Formula, Symmetry, Functional, Result
Pd3Sc2Sn2, C2/m, ML-r2SCAN, reflectance (450 nm) 45 %
Au2Ba2Sn, C2/c, ML-r2SCAN, plasmonic quality −ε1/ε2 at 633 nm 0.3